# Neural-network predictions for possibly hypothetical materials (not calculations)

ML-r²SCAN run on orthorhombic Gd5Ni (#51), (001) facet finished: ΔE_N* (r2SCAN) = -2.94 eV
ML-r²SCAN run on amorphous Ge18Te43Se39 (remark: a learned potential made the glass) finished: static relative permittivity = 16.3
ML-r2SCAN+rVV10 run on Mo(110) on ThO2(110) (fluorite structure) (remark: this method failed a lab check) finished: reversible work per unit area to separate the interface into two free surfaces = 1.43 J/m2
ML-r²SCAN run on cubic BeMnTi2 (#225) finished: ΔHf = -0.09 eV per atom
ML-r²SCAN run on orthorhombic Ag5Ba3Ga2Si5Sr5 (#42) finished: ħω_p = 1.89 eV
ML-r2SCAN with HSE06's shift run on amorphous Si88Zr12 oxynitride with 18% N (remark: a learned potential made the glass; this method failed a lab check) finished: predicted E_Tauc = 4.69 eV
ML-r2SCAN+rVV10 run on monoclinic Br5FK6 (#12) finished: mh = 4.3 m_0
ML-LDA run on hexagonal Ga5Ni (#191), (21-30) facet finished: WF = 4.48 eV
ML-r²SCAN run on orthorhombic SbSi3V12 (#47) finished: predicted band gap Eg = 0.00 eV
ML-HSE06, on the structure from r2SCAN run on trigonal O6RuSbSr (#149) finished: high-frequency dielectric constant = 4.26
ML-r²SCAN run on orthorhombic Sb2Zn (#33) (remark: without LO-TO splitting) finished: highest Γ-point phonon frequency = 206 1/cm
ML-r2SCAN+rVV10 with HSE06 band edges run on Pm-3m SrZrO3(110) on Pnnm FeAs2(101) finished: valence band offset Ev(SrZrO3) − Ev(FeAs2) = -2.87 eV